Calculated results with some random noise added

o-HfO2 (space group Pca2_1, orthorhombic), C-on-O substitution neighboring a Zr-on-Hf substitution / approximate HSE06 hybrid DFT (remark: C_O–Zr_Hf(+6) has rearranged away from the named sites; the host may rearrange around C_O–Zr_Hf(+6); C_O–Zr_Hf(+6) may not be converged; the host may rearrange around C_O–Zr_Hf(+4); C_O–Zr_Hf(+4) may not be converged) / (6+/4+) charge transition level below the CBM: 4.02 eV
α-Al2O3, Ga-on-Al substitution neighboring a N-on-O substitution / approximate HSE06 hybrid DFT / binding energy for (Ga(Al)-N(O))^× from Ga(Al)^× + N(O)^× (positive if bound): 0.65 eV
4H-SiC, Ga-on-Si substitution neighboring a Sc-on-Si substitution / approximate HSE06 hybrid DFT / (0/−) charge transition level above the VBM: 0.49 eV
beta-Ga2O3 (space group C2/m), C on O's site next to Ca on Ga's site / approximate HSE06 hybrid DFT / (0/2−) charge transition level above the VBM: 3.34 eV
monoclinic ZrO2 (space group P21/c), Hf on Zr's site next to a vacancy of O / approximate HSE06 hybrid DFT / (+/0) charge transition level above the VBM: 4.11 eV
Si, substitutional Ga dopant neighboring a substitutional N dopant / approximate HSE06 hybrid DFT / binding energy for (Ga(Si)-N(Si))^× from Ga(Si)′ + N(Si)^• (positive if bound): 1.36 eV
Ga1 N1, Al-on-Ga substitution neighboring an In-on-Ga substitution / approximate HSE06 hybrid DFT / binding energy for Fermi level in the middle of the gap (positive if bound): 0.04 eV